Neural-network predictions for known or invented materials (not simulated directly)

Formula  Symmetry  Case  Theory  Result
(20-1)-oriented Zr2CoGe2 surface  No. 12  -  ML-RPBE  CO adsorption energy (RPBE) -1.4 eV
(110)-oriented CaLaPtAg surface  No. 38  -  ML-RPBE  E_ad of O using RPBE -1.8 eV
(410)-oriented MgFe2O4 surface  No. 62  -  ML-r2SCAN  E_ads(H) from r2SCAN -1.1 eV
(11-20)-oriented Tl3Si26 surface  No. 160  -  ML-RPBE  E_ad of O using RPBE -1.3 eV
(001)-oriented Ba4Sb2O9 surface  No. 14  -  ML-RPBE  E_ad of N using RPBE 2.3 eV
Y13HfGe7S7  R3  (02-21) surface  ML-r2SCAN  E_ads(Cl) from r2SCAN -2.3 eV
(100)-oriented TiTaC surface  No. 62  -  ML-BEEF-vdW, on RPBE's structures  ΔE_OH* (BEEF-vdW) -2.4 eV
(110)-oriented W14Os3Pt15 surface  No. 1  -  ML-RPBE  E_ad of N using RPBE -1.2 eV
GdRh2  I4/mmm  (110) surface  ML-RPBE  E_ad of H using RPBE -0.7 eV
W3Mg4Ga2  P-3m1  (0001) surface  ML-RPBE  E_ad of Cl using RPBE -1.7 eV
(011)-oriented BiNiO3 surface  No. 14  -  ML-RPBE  E_ad of O using RPBE 2.6 eV
Co11Sn5  Pm-3m  (110) surface  an ML model of the study of adsorption in HSE06+D4 (starting from r2SCAN's structures)  O adsorption energy (HSE06+D4) -0.2 eV
(210)-oriented ZrTi14InPd21 surface  No. 123  -  ML-r2SCAN  adsorption energy of OH calculated with the r²SCAN functional -2.1 eV
(114)-oriented CrAg2Al5 surface  No. 139  -  ML-RPBE  OH adsorption energy (RPBE) -0.6 eV
Hf8In3Au2C8  Pm  (012) surface  ML-r2SCAN  E_ads(H) from r2SCAN -0.7 eV
TaNb5N4  C2/m  (100) surface  ML-r2SCAN  E_ads(S) from r2SCAN -3.7 eV
(001)-oriented LaN2As2 surface  No. 129  -  ML-RPBE  E_ad of O using RPBE 0.6 eV
Na3GaP2  Ibam  (001) surface  ML-RPBE  CO adsorption energy (RPBE) -0.1 eV
Au3AlBi2  Pm  (101) surface  an ML model of the study of adsorption in HSE06 (starting from r2SCAN+rVV10's structures)  H adsorption energy (HSE06) -0.1 eV
TiTa3V2C  Fd-3m  (331) surface  ML-RPBE  E_ad of N using RPBE -2.9 eV
BaCr2S3  Cmcm  (150) surface  an ML model of the study of adsorption in HSE06+D4 (starting from r2SCAN's structures)  S adsorption energy (HSE06+D4) -0.9 eV
(001)-oriented Sc11Se8O8 surface  No. 81  -  ML-r2SCAN  E_ads(N) from r2SCAN -0.1 eV
(12-2)-oriented Y2AuSn surface  No. 11  -  an ML model of the study of adsorption in HSE06 (starting from r2SCAN's structures)  H adsorption energy (HSE06) -0.7 eV
La2Fe3Ge5  Ibam  (101) surface  ML-RPBE  COOH adsorption energy (RPBE) -1.0 eV
(110)-oriented CaPd4Ag8 surface  No. 139  -  ML-r2SCAN  E_ads(H) from r2SCAN -0.4 eV
(01-12)-oriented LiMnF3 surface  No. 158  -  ML-r2SCAN  E_ads(O) from r2SCAN 1.3 eV
(110)-oriented Cu3Sb surface  No. 225  -  an ML model of the study of adsorption in HSE06+D4 (starting from r2SCAN's structures)  COOH adsorption energy (HSE06+D4) -0.8 eV
(110)-oriented Zn2TiGeN4 surface  No. 31  -  an ML model of the study of adsorption in HSE06+D4 (starting from r2SCAN's structures)  CO adsorption energy (HSE06+D4) -0.8 eV
Y2SiAs  Cmcm  (010) surface  an ML model of the study of adsorption in HSE06+D4 (starting from r2SCAN's structures)  O adsorption energy (HSE06+D4) -1.2 eV
(111)-oriented ordered Nb3In0.75Ga0.25 surface  No. 47  -  ML-BEEF-vdW, on RPBE's structures  Cl adsorption energy (BEEF-vdW) -2.4 eV
Mn3Ni4Al  Im-3m  (100) surface  ML-r2SCAN  E_ads(O) from r2SCAN -1.2 eV
(001)-oriented Mn5FeCo6 surface  No. 65  -  ML-RPBE  E_ad of N using RPBE -1.1 eV